These calculated values have been blurred a little, so none is exact.

Density functional theory with approximate HSE06 + SOC puts the electron barrier from the first layer into the second for the ZnO/Zn0.8125Mg0.1875O heterojunction, (0001) orientation, at the in-plane lattice constant of GaN at about 0.1 eV.
Approximate HSE06 + SOC electron barrier from the first layer into the second for GaAs0.875P0.125/AlAs0.25P0.75 on GaAs(001): -0.4 eV.
For a system consisting of β-Ga2O3/β-Al0.75Ga1.25O3 on β-AlGaO3(010), the approximate dielectric-dependent hybrid + SOC electron barrier from the first layer into the second is 0.71 eV.
The short answer is that the approximate HSE06 + SOC electron barrier from the first layer into the second for the Ga0.5Al0.5N/In0.1875Al0.375Ga0.4375N heterojunction, (0001) orientation, at the in-plane lattice constant of GaN is about -0.5 eV.
With approximate HSE06 + SOC, the electron barrier from the first layer into the second for the Al0.6875In0.3125P/Al0.0625Ga0.9375As0.75P0.25 heterojunction, (001) orientation, at the in-plane lattice constant of GaAs0.75P0.25 is 0.16 eV.
Going by approximate HSE06 + SOC, the electron barrier from the first layer into the second for the Ge0.90625Si0.09375/MgS heterojunction, (110) orientation, at the in-plane lattice constant of Ge (remark: this method failed a lab check: barrier for electrons) should be about 0.57 eV.
With the approximate dielectric-dependent hybrid + SOC functional, the electron barrier from the first layer into the second for the KSbO3/Ca0.5Sr0.5TiO3 heterojunction, (001) orientation, at the in-plane lattice constant of Sr0.5Ca0.5TiO3 (remark: this method failed a lab check: barrier for electrons) works out to about 2.65 eV.
In approximate HSE06 + SOC, the electron barrier from the first layer into the second associated with the Ga0.5In0.5P/Ga0.9375Al0.0625As heterojunction, (001) orientation, at the in-plane lattice constant of GaAs is about -0.1 eV.
Applied to the Al0.5625Ga0.4375As0.8125Sb0.1875/Ge heterojunction, (110) orientation, at the in-plane lattice constant of Ge (remark: this method failed a lab check: barrier for electrons), approximate HSE06 + SOC gives the electron barrier from the first layer into the second as about 0.10 eV.
As for PbHf0.75Sn0.25O3/PbZr0.5Hf0.5O3 on BaZrO3(001) (remark: this method failed a lab check: barrier for electrons), the electron barrier from the first layer into the second with approximate dielectric-dependent hybrid + SOC comes out at about -0.15 eV.
If you need the electron barrier from the first layer into the second for the In0.8125Ga0.1875As0.9375Sb0.0625/In0.3125Al0.6875As0.75Sb0.25 heterojunction, (001) orientation, at the in-plane lattice constant of InAs, approximate HSE06 + SOC gives 0.8 eV.
What does approximate HSE06 + SOC give for the electron barrier from the first layer into the second of the Mg0.0625Cd0.9375Se/InAs heterojunction, (110) orientation, at the in-plane lattice constant of InAs (remark: this method failed a lab check: barrier for electrons)? about -0.33 eV.
In approximate HSE06 + SOC, the electron barrier from the first layer into the second associated with the In0.1875Al0.0625Ga0.75Sb/GaSb heterojunction, (001) orientation, at the in-plane lattice constant of GaSb is about 0.04 eV.
System: the InP/InP0.3125As0.6875 heterojunction, (110) orientation, at the in-plane lattice constant of InP; functional: approximate HSE06 + SOC; electron barrier from the first layer into the second: -0.12 eV.
The approximate HSE06 + SOC number for the electron barrier from the first layer into the second of In0.875Al0.125P/In0.75Ga0.25P on InP(110) is about 0.25 eV.
Approximate HSE06 + SOC predicts the electron barrier from the first layer into the second for the Al0.875In0.125P/Al0.25In0.75P heterojunction, (001) orientation, at the in-plane lattice constant of GaAs to be 0.43 eV.
Going by approximate HSE06 + SOC, the electron barrier from the first layer into the second for the Al0.75In0.25As/GaAs heterojunction, (001) orientation, at the in-plane lattice constant of GaAs should be about -0.42 eV.
